ML-r²SCAN+rVV10 with HSE06 band edges predicts that tetragonal InGaP2(001) [zincblende (100)]/InAlN2(100) [Pmc2_1] [wurtzite (11-20)] has a band offset VBM(InGaP2) − VBM(InAlN2) of 0.68 eV. ML-HSE06 predicts that YMg2Ti5Pb8W2O27 (space group Pnnm) has a predicted energy band gap of 0.78 eV. ML-HSE06 + spin-orbit coupling predicts that In0.8125Al0.1875Sb/In0.125Al0.5Ga0.375As on Si0.25Ge0.75(001) (remark: this method failed a lab check) has a band offset CBM(In0.125Al0.5Ga0.375As) − CBM(In0.8125Al0.1875Sb) of 0.47 eV. ML-r2SCAN predicts that TiC on a Cd2SeTe(001) substrate has an areal energy density of the interface of 0.58 J/m². an ML model of the study of a defect (r²SCAN, against HSE06's band edges) predicts that a chlorine interstitial defect (Cl(i)) in tetragonal In31MnO32 (space group I4mm, No. 107) (remark: further charges may be stable) has a ΔE_f of the defect at midgap under optimal growth conditions for its formation of 1.91 eV. ML-r²SCAN with HSE06's shift predicts that amorphous Nb47La47Y6 oxide (remark: a learned potential made the glass; this method failed a lab check) has a predicted E_Tauc of 4.63 eV. ML-r²SCAN+rVV10 gives the (210) surface of Pu(ClO3)4 (space group P42/n) (from the bulk band edges) a valence band maximum below the vacuum level of 8.44 eV. ML-r²SCAN+rVV10 predicts that monolayer GeS on Pd(110) has a work per unit area to rigidly separate the interface of 3.46 J/m². ML-r2SCAN gives monoclinic Mo2YCsO8 (space group P2/c, No. 13) (remark: without LO-TO splitting) a highest Γ-point phonon frequency of 956 cm⁻¹. ML-HSE06 predicts that a native barium interstitial (Ba(i)) in monoclinic WHfBaO6 (space group Pc, No. 7) (remark: further charges may be stable) has an acceptor ionization energy (0/−1) of 4.12 eV. ML-r²SCAN+rVV10 predicts that the Cd(0001)/monolayer WS2 junction has a work per unit area to rigidly separate the interface of 0.44 J/m². ML-r²SCAN+rVV10 gives the TiN(001)/rock salt-structured HfC(110) interface (remark: this method failed a lab check) a work of interfacial separation per unit area of 2.92 J/m².